# ML estimates (not simulated directly)

1. Pt(001)–BaWO₄(101) interface: ML-r2SCAN+rVV10 with HSE06 band edges Ec − EF at the interface 3.26 eV
2. BL CaBr₂: ML-r2SCAN+rVV10 (remark: this method failed a lab check) work of separation 0.173 J m⁻²
3. a-Ge₁₈Te₅₈Se₂₄: ML-r2SCAN with HSE06's shift (remark: a learned potential made the glass; this method failed a lab check) estimated Tauc bandgap Eg 0.81 eV
4. trigonal Hf₂N₂S(0001) covered by orthorhombic Co₂Si(100): ML-r2SCAN+rVV10 with HSE06 band edges (remark: this method failed a lab check) Ec − EF at the interface 0.34 eV